Properties predicted by machine learning (not first-principles results):

Q: What does ML-r2SCAN+rVV10 give for amorphous Si83O9Ta8 oxide (remark: a learned potential made the glass)?
A: The bond length averaged over all bonds is 1.66 Å.

Task: estimate the ML-DFT-r2SCAN result for amorphous tantalum-yttrium-silicon-boron (82 at.% Ta, 4 at.% Y, 6 at.% Si and 8 at.% B) (remark: a learned potential made the glass).
Answer: bond length averaged over all bonds 2.94 Å

Task: estimate the ML-r2SCAN+rVV10 result for amorphous Bi20.8Si8.9Nb6.1O64.2 (remark: a learned potential made the glass).
Answer: bond length averaged over all bonds 2.11 Å

Q: What does ML-r2SCAN+rVV10 give for amorphous Sb20In19Te61 (remark: a learned potential made the glass)?
A: The bond length averaged over all bonds is 2.88 Å.

Q: What does ML-DFT-r2SCAN give for amorphous yttrium-zirconium (52 at.% Y and 48 at.% Zr) (remark: a learned potential made the glass)?
A: The bond length averaged over all bonds is 3.37 Å.

Q: What does ML-r2SCAN+rVV10 give for amorphous Al63Ti37 oxide (remark: a learned potential made the glass)?
A: The bond length averaged over all bonds is 1.87 Å.

Task: estimate the ML-r2SCAN+rVV10 result for glassy aluminum hafnium lanthanum oxide (Hf/(Al+Hf+La) = 0.23, La/(Al+Hf+La) = 0.19) (remark: a learned potential made the glass).
Answer: bond length averaged over all bonds 2.06 Å

Task: estimate the ML-r2SCAN+rVV10 result for amorphous Ge23.2Si6.7Zn4.2Sr1.1O64.9 (remark: a learned potential made the glass).
Answer: bond length averaged over all bonds 1.81 Å

Task: estimate the ML-r2SCAN+rVV10 result for amorphous germanium-antimony-selenium-sulfur (16 at.% Ge, 33 at.% Sb, 47 at.% Se and 4 at.% S) (remark: a learned potential made the glass).
Answer: bond length averaged over all bonds 2.59 Å

Q: What does ML-r2SCAN+rVV10 give for amorphous Zn33.6Sn6.4Al5.5O54.5 (remark: a learned potential made the glass)?
A: The bond length averaged over all bonds is 1.98 Å.

Task: estimate the ML-r2SCAN+rVV10 result for amorphous Sr43N25Hf20Nb12 oxide (remark: a learned potential made the glass).
Answer: bond length averaged over all bonds 2.28 Å

Q: What does ML-DFT-r2SCAN give for amorphous nickel-cobalt-nitrogen (41 at.% Ni, 12 at.% Co and 47 at.% N) (remark: a learned potential made the glass)?
A: The bond length averaged over all bonds is 2.25 Å.

Task: estimate the ML-r2SCAN+rVV10 result for amorphous Al12.1Hf9.6La7.5Ta6.4O64.5 (remark: a learned potential made the glass).
Answer: bond length averaged over all bonds 2.12 Å

Task: estimate the ML-r2SCAN+rVV10 result for amorphous Ca70Ti30 oxide (remark: a learned potential made the glass).
Answer: bond length averaged over all bonds 2.30 Å

Task: estimate the ML-r2SCAN+rVV10 result for amorphous boron-carbon (48 at.% B and 52 at.% C, mass density 2.099 g cm⁻³) (remark: a learned potential made the glass).
Answer: bond length averaged over all bonds 1.59 Å

Task: estimate the ML-r2SCAN+rVV10 result for amorphous germanium-arsenic-tellurium (43 at.% Ge, 21 at.% As and 36 at.% Te) (remark: a learned potential made the glass).
Answer: bond length averaged over all bonds 2.60 Å